Estimates, from a fitted model

For each compound: ML-estimated Debye temperature Θ_D [K]; ML-estimated bulk modulus [gigapascals]
Sr2ScPdO6 = 476, 152
CNbSc = 442, 148
Zr0.8Cu0.3Si0.2S2 = 324, 73
LuSi1.5024Ni0.68Ge1.6276 = 361, 112
Fe3Au4 = 220, 145
Mn3S4 = 318, 54
Ca0.1Sr0.9Pd3P = 226, 106
Li3P2Cl9 = 209, 13.4
Sr3Cr2(SiO4)3 = 607, 146
Bi0.7As0.3 = 147, 38.9
IrIn2 = 242, 123
CuRh2Se3.85Te0.15 = 195, 96
CaAlGeHO5 [P212121, #19] = 612, 116
GaCO3 = 559, 117
Gd(AgO)3 = 215, 92
XeCl2 (xenon dichloride) = 117, 7.7